Estimated by a model fitted to DFT

Within ML-predicted r2SCAN+rVV10, Fm-3m Ir(110) on F-43m AlSb(110) (remark: this method failed a lab check: work of separation) is found to have a work of separation of 3.4 J/m².
Within ML-predicted r2SCAN+rVV10, a TiSi(110)/SnSe(111) (Cmcm) stack (remark: this method failed a lab check: work of separation) is found to have a work of separation of 1.4 J/m².
a TaSb2(20-1)/Pd4S(110) stack was studied in ML-predicted r2SCAN+rVV10, where its work of separation equals 2.85 J/m².
Within ML-predicted r2SCAN+rVV10, an In(001)/Ca2Si(001) stack (remark: this method failed a lab check: work of separation) is found to have a work of separation of 1.29 J/m².
Within ML-predicted r2SCAN+rVV10, Fm-3m Yb(111) on Pnma Ca2Ge(100) (remark: this method failed a lab check: work of separation) is found to have a work of separation of 1.06 J/m².
Within ML-predicted r2SCAN+rVV10, a Gd2BiO2(001)/Ag(100) stack is found to have a work of separation of 2.07 J/m².
Within ML-predicted r2SCAN+rVV10, a KLaO2(10-14)/MgIn2S4(100) stack is found to have a work of separation of 0.73 J/m².
Within ML-predicted r2SCAN+rVV10, a Bi(0001)/rutile-type MgF2(110) stack (remark: this method failed a lab check: a work of adhesion's change between two substrates) is found to have a work of separation of 0.25 J/m².
an Y3Ge5(011)/PtSi(100) stack was studied in ML-predicted r2SCAN+rVV10, where its work of separation equals 2.39 J/m².
a LaPb3(100)/Ca(111) stack was studied in ML-predicted r2SCAN+rVV10, where its work of separation equals 1.62 J/m².
Within ML-predicted r2SCAN+rVV10, a NiSb(10-11)/CuAlTe2(001) stack (remark: this method failed a lab check: work of separation) is found to have a work of separation of 1.28 J/m².
a Zr5Si3(10-10)/ScPt(110) stack was studied in ML-predicted r2SCAN+rVV10, where its work of separation equals 3.26 J/m².
Within ML-predicted r2SCAN+rVV10, a ZrCoBi(110)/DyCl3(021) stack is found to have a work of separation of 0.91 J/m².
a ZrRu(110)/YRh2(110) stack was studied in ML-predicted r2SCAN+rVV10, where its work of separation equals 3.85 J/m².
Within ML-predicted r2SCAN+rVV10, a WC(11-20)/YAg(100) stack is found to have a work of separation of 3.76 J/m².
P21/m ZrSe3(001) on Cc Cu2SiSe3(010) was studied in ML-predicted r2SCAN+rVV10, where its work of separation equals 0.34 J/m².
Within ML-predicted r2SCAN+rVV10, a Fe(111)/YCuS2(001) stack (remark: this method failed a lab check: work of separation) is found to have a work of separation of 1.56 J/m².
Within ML-predicted r2SCAN+rVV10, an Ag3Sn(021)/TiB(001) stack is found to have a work of separation of 2.55 J/m².
Within ML-predicted r2SCAN+rVV10, a PrH2(110)/SrNbO3(100) stack is found to have a work of separation of 2.06 J/m².
Within ML-predicted r2SCAN+rVV10, a RuAl(110)/rock salt-type VN(001) stack (remark: this method has passed no lab check, and failed one on pairs that react) is found to have a work of separation of 2.52 J/m².
Within ML-predicted r2SCAN+rVV10, a Cd(0001)/Ca-terminated orthorhombic perovskite-type CaTiO3(010) stack (remark: this method failed a lab check: a work of adhesion's change between two substrates) is found to have a work of separation of 0.55 J/m².
Cmcm ZrGe2(021) on P63/mmc Pt2B(0001) was studied in ML-predicted r2SCAN+rVV10, where its work of separation equals 3.09 J/m².
Within ML-predicted r2SCAN+rVV10, a Mg(10-11)/YNi2(100) stack is found to have a work of separation of 2.3 J/m².
Within ML-predicted r2SCAN+rVV10, a bcc W(110)/GaSb(100) stack (remark: this method failed a lab check: work of separation) is found to have a work of separation of 2.73 J/m².